Compound; Space group; Case; Method; Remark; Result
monoclinic Pt2NbGa (510); Cm, #8; -; ML-DFT (r2SCAN); -; work function 4.7 eV
amorphous Nb19Si7Te63Se11 (at.%); -; -; ML-DFT (r2SCAN); a learned potential made the glass; static dielectric constant 20
fcc tungsten; -; dilute limit of Ti doping; ML-DFT (r2SCAN); -; heat of solution from its element -0.7 eV
BaCr2(As2O7)2; P-1; (01-1) surface, from the bulk band edges; ML-hybrid DFT (HSE06); -; ionization potential 8.1 eV
trigonal hafnium molybdate (HfMo2O8); P-3m1, #164; -; ML-DD-r²SCANH with spin-orbit coupling; -; estimated band gap 6.0 eV
tetragonal Tm3Ta2In2Co2S10; P4/nmm, #129; -; ML-hybrid DFT (HSE06); 4f levels left out; estimated band gap 0.0 eV
rhombohedral Ca2YSbO6 (0001); R3, #146; -; ML-DFT (r2SCAN); -; ionization potential 4.1 eV
glassy GaBN (atomic ratio Ga:B:N = 79:14:7, mass density 2.336 g cm⁻³); -; -; ML-DFT (r2SCAN); a learned potential made the glass; static dielectric constant 20
film of Cd3Al on a-SiO2; -; -; ML-DFT (r2SCAN); a learned potential made the glass; unrelaxed work of separation 0.2 J/m²
orthorhombic CaAg2GeS4 (100); Ama2, #40; -; ML-r²SCAN+rVV10; -; ionization potential 5.4 eV
In0.9375Ga0.0625As0.75P0.25/In0.25Al0.0625Ga0.6875As0.1875Sb0.8125 grown on InP(001); -; -; ML-HSE06 + spin-orbit coupling; this method failed a lab check; electron barrier from the first layer into the second 0.7 eV
PbCGe2Se4; Pm; -; ML-DFT (r2SCAN); -; formation energy -0.2 eV per atom